Estimates, from a fitted model

# ML-estimated bandgap [electronvolts]; ML-estimated static dielectric constant
H0.5Zn0.56Si1.5Ga0.44N3: 4.7 8.6
ordered Er2Zr3Al0.5Ga0.5N7: 2.3 33.5
CuAl0.39Ga0.61Te2: 1.5 11.0
Ba2GeAs2: 0.70 18.7
CeRu0.2Ti0.8O4: 2.3 33.2
Rb4TaInCl12: 3.7 6.8
Sm0.04Cr0.96S2: 1.0 16.2
Ba2Sb2S3O2: 2.4 24.0
CsSbZnS3: 2.5 11.6
Ce2CuSe4N: 1.0 19.1
Al4SiGe4: 1.0 27.9
Os0.31Ru0.69AsS: 1.1 22.5
Li2MgSnS4: 3.2 7.1
CoAg3C6O6: 2.9 6.4
AuP0.96V0.04O4: 2.5 5.4
SmTlTe3: 0.54 24.7
Se0.15Li0.85BC: 2.0 11.2
Na2La2Sb2S9: 2.1 18.3
Ga0.32La0.68CuSeO: 2.3 17.8
Al0.74Ga0.26P: 2.4 10.0
CsTb9Cd3Hg5Se22: 1.7 16.2
Ca3.9Ba0.1As2O: 1.7 22.9
Mg2AsN3: 4.0 9.3
Te7CuI4: 0.9 20.8
Ca0.81Ge0.19Te: 1.8 20.9
Sr2CrIO6: 2.1 15.5
GdCd3.95Mg0.05B3O10: 3.8 11.9
CeSb0.05As0.95O4F: 3.5 10.9
LiSe: 1.5 11.8
CO4V: 2.2 8.3
NdAg3P2S8: 2.5 11.4
Ba3GeSb2Se8: 1.1 23.4